Estimates, from a fitted model

ML-estimated polycrystalline shear modulus [GPa]:
Mn1.39In1.61O4 | 58
BaSi8Mn4 | 86
Ba2BiCu3O7 | 48.1
Fe1.06Co2.94 (Im-3m) | 79
Ca2LuNbO6 | 81
DyP3 | 46.0
Dy3ClO4 | 46.8
ZnAlNi2 (Fm-3m, No. 225) | 59
Ta3Te | 83
Ba3Tl2Ge3O12 | 35.0
Ca(CsO)2 | 14.8
MnGeP2 | 34.8
Fe2MoSi4 | 132
Gd4Si3 | 43.1
MnSi2 | 119
Mg0.99Zn0.01O (Fm-3m, No. 225) | 130
Gd2Cu2O5 | 50.0
Ti2Ta3 | 35.4
AlVCu2 | 58
Ca3Sb2Si3As8 | 26.2
Ba2Lu4P6O17 | 36.7
Si0.83Sn0.17 | 52
Rh3Ga2S2 | 64
CoSr2O3 | 53
Bi2Zn3 | 15.1
MgSnSb2 | 17.2
CsCo(SO4)2 | 23.4
Zn0.34Cd2.66P2 | 25.4
Fe2Si0.92Ge0.08O4 | 51
CsEuGeS3 | 15.4
Ca2.25Sr0.75N2 (Ia-3, No. 206) | 33.7
FeAl7O12 | 117